# Learned estimates of DFT results (not calculations)

ML-r2SCAN run on Ag2Se (Pnma) finished: electron-phonon resistivity at 300 K = 61 μΩ-cm
ML-r2SCAN run on Y2ZrGe2 (P4/mbm, #127) finished: electron-phonon resistivity at 300 K = 90 μΩ-cm
ML-r2SCAN run on AcSi2 (P6/mmm, #191) finished: electron-phonon resistivity at 300 K = 27.0 μΩ-cm
ML-r2SCAN run on ScMnAlZnAg4 (Fmmm, #69) finished: electron-phonon resistivity at 300 K = 22.9 μΩ-cm
ML-r2SCAN run on Ti6InPt2C2 (Cmcm, #63) finished: electron-phonon resistivity at 300 K = 57 μΩ-cm
ML-PBEsol+SOC run on LaPdSn (P-62m) finished: electron-phonon resistivity at 300 K = 49 μΩ-cm
ML-PBEsol+SOC run on Ag3Hg (Amm2) finished: electron-phonon resistivity at 300 K = 5.2 μΩ-cm
ML-PBEsol+SOC run on Ba3La2At15 (P21/m, #11) finished: electron-phonon resistivity at 300 K = 117 μΩ-cm